| crystal | symmetry | case | theory | IP [eV] |
|---|---|---|---|---|
| Cu$_{10}$UMgCa$_4$O$_{18}$(101) surface | P1, #1 | from the bulk band edges | ML-HSE06 | 5.79 |